Rough figures, taken from calculations and perturbed at random

## 4H-SiC, V_Si-O_i pair
approximate HSE06 results
remark: v_Si–O_i(0) can rearrange into a lower defect; v_Si–O_i can rearrange into a lower defect
charge transition level (+1/0) below the conduction band minimum: 2.75 eV

## monoclinic ZrO2, Nb at a site normally held by Zr next to a single Ca atom replacing Zr
approximate HSE06 results
remark: the host may rearrange around Ca_Zr–Nb_Zr(+1)
thermodynamic charge transition level (+1/-1) from the valence band: 1.13 eV

## corundum (Al2O3), V_Al defect and Mg substituting for Al on neighbouring sites
approximate HSE06 results
remark: Mg_Al–v_Al(+2) can rearrange into a lower defect; the host may rearrange around Mg_Al–v_Al(+2); Mg_Al–v_Al can rearrange into a lower defect; v_Al(+2) can rearrange into a lower defect; the host may rearrange around v_Al(+2); v_Al can rearrange into a lower defect
binding energy (positive if they attract) (Mg_Al(0) + v_Al(+2) → Mg_Al–v_Al(+2)): 1.06 eV

## monoclinic HfO2, complex of the V_O defect and Nb at a site normally held by Hf at nearest-neighbour separation
approximate HSE06 results
defect-pair binding energy for Nb_Hf(+1) + v_O(+2) → Nb_Hf–v_O(+3): -0.25 eV

## β-Ga2O3, nearest-neighbour configuration of a single Ga vacancy and Ge occupying one Ga site
approximate HSE06 results
remark: v_Ga can rearrange into a lower defect
binding energy (positive if they attract) (Ge_Ga(+1) + v_Ga(-3) → Ge_Ga–v_Ga(-2)): 1.91 eV

## 2H-WS2 in P63/mmc, first-neighbour pair formed by Cl at a site normally held by S and Nb on the W sublattice
approximate HSE06 results
binding energy, neutral complex from neutral partners: 2.13 eV

## GeO2 in P42/mnm, P migration by the interstitial mechanism, rutile, charge +5
approximate HSE06 results
remark: r2SCAN's barrier changed by +0.40 eV from the smaller supercell to the larger, so it may not be converged in the cell's size
activation energy for migration (along [0 0 1]): 1.26 eV

## crystalline InGaZnO4, with Ga and Zn ordered in rows, Li occupying one Zn site in the first coordination shell of the Ga monovacancy
approximate HSE06 results
remark: Li_Zn–v_Ga(0) can rearrange into a lower defect; Li_Zn–v_Ga can rearrange into a lower defect; the host may rearrange around v_Ga(0); v_Ga can rearrange into a lower defect
neutral complex dissociation energy: 1.55 eV